According to ML-DFT-r2SCAN, a-Al–Sr–La–O–N (32.3 at.% Al, 6.5 at.% Sr, 4.3 at.% La, 47.8 at.% O and 9.1 at.% N) (remark: a learned potential made the glass) has a static dielectric constant ε_0 of 11.
According to ML-DFT-HSE06, MgTi8O6 [P2/m] has an estimated energy gap of 0.0 eV.
According to ML-DFT-r2SCAN, the Na6V2Ir3N6 (140) surface [Amm2] has an E_vac − E_F of 2.7 eV.
According to ML-DFT-HSE06, a silver-on-arsenic antisite defect (Ag_As) in Ag2AsSe3 [P2_1/c] (remark: further charges may be stable) has a transition level ε(0/+) measured from the VBM of 0.2 eV.
At the ML-r2SCAN+rVV10 level, a-SnSbSe (atomic ratio Sn:Sb:Se = 14:29:57) (remark: a learned potential made the glass) shows a Young's modulus of elasticity of 22 GPa.
At the ML-DFT-r2SCAN level, Ba4PtMg [P4/mmm] shows a bulk modulus of 15 GPa.
According to ML-DFT-r2SCAN, Pd4As [I4/m] has a bulk resistivity at room temperature of 16 micro-ohm cm.
According to ML-DFT-r2SCAN, the Be4SiO3N2 (100) surface [Cmc2_1] has an ionisation energy of 6.2 eV.